Approximate values: calculated results with some random noise added.

If approximate DFT (r2SCAN) is used for a defect pair of magnesium replacing hafnium and silicon replacing hafnium in o-HfO₂ (No. 29), the resulting transition level above valence band (-2/-3) is about 4.16 eV.
Turning to a Σ11(113) grain boundary in Rh with H in hole 1 and H in hole 2, the approximate LDA (Quantum ESPRESSO, on a learned potential's structure, mesh ang: 32) segregation energy per defect amounts to about -0.1 eV.
For a defect pair of boron replacing beryllium and fluorine replacing oxygen in bromellite (BeO) (remark: B_Be–F_O can rearrange into a lower defect), the approximate hybrid DFT (HSE06) transition level below conduction band (+2/+1) is 3.8 eV.
Property: binding energy (positive if they attract) (Y_Hf(-1) + H_i(+1) → Y_Hf–H_i(0)); system: a defect pair of yttrium replacing hafnium and an interstitial hydrogen atom in o-HfO₂ (No. 29); approximate DFT (r2SCAN) value: about -0.08 eV.
Applied to the Zn-on-Al or Zn-on-Ga substitutional defect at the interface of Al₀.₅Ga₀.₅As on (001) GaAs (1.56×10¹⁴ atoms/cm²), approximate hybrid DFT (HSE06) gives the partition energy (inside Al0.5Ga0.5As less inside GaAs) as about 0.29 eV.
Checked the approximate r2SCAN+rVV10 with HSE06 band edges conduction offset (film less substrate) for a MoSe₂ (0001) (P6₃/mmc)/LuTaO₄ (010) (P2/c) junction and got about -0.86 eV.
We consider the InP/In₀.₆₂₅Al₀.₃₇₅As₀.₈₇₅P₀.₁₂₅ interface on a (110) InP substrate, for which the approximate HSE06+SOC electron barrier from the first layer into the second is about 0.08 eV.
Going by approximate DFT (r2SCAN), the solute-vacancy binding energy (positive if they attract) for vacancy-assisted diffusion of substitutional nickel on platinum sites in fcc Pt should be 0.01 eV.
The approximate hybrid DFT (HSE06) result for the segregation energy (from the interior of InAs) of Cu as an interstitial at the interface of InAs on GaSb(001) (1.33×10¹⁴ per cm²) is about 0.0 eV.
Approximate DFT (r2SCAN) transition level above valence band (0/-1) for a defect pair of cadmium replacing gallium and an interstitial fluorine atom in alpha-GaN (remark: Cd_Ga–F_i can rearrange into a lower defect): about 0.40 eV.
What does approximate r2SCAN (VASP, relaxed, k points: 4) give for the segregation energy from the bulk of As_Si at the a-Ti₀.₅₀Si₀.₅₀/Si contact (plane 5, site 3, 4 Si neighbours, wide sample 2)? -0.2 eV.
This section concerns the TiSe₂–single-layer PdSe₂ interface (remark: this method failed a lab check: a barrier's change between two contacts, against spectra), whose hole barrier in approximate r2SCAN+rVV10 with HSE06 band edges is 0.81 eV.
The approximate DFT (r2SCAN) data give the free energy of segregation to grain boundaries for Rh with Bi in solid solution (450 K) as about -1.05 eV.
Approximate PBE0 predicts the transition level above valence band (0/-1) for a defect pair of calcium replacing aluminum and magnesium replacing aluminum in wurtzite AlN to be 1.53 eV.
Result for the Ga₀.₁₂₅Al₀.₈₇₅As/AlSb₀.₃₁₂₅P₀.₆₈₇₅ interface on a (001) GaAs substrate, approximate HSE06+SOC level, electron barrier from the first layer into the second: -0.30 eV.
For a system consisting of a defect pair of calcium replacing gallium and titanium replacing gallium in beta-Ga₂O₃ (No. 12), the approximate hybrid DFT (HSE06) binding energy (positive if they attract) (between neutral defects) is about 3.35 eV.
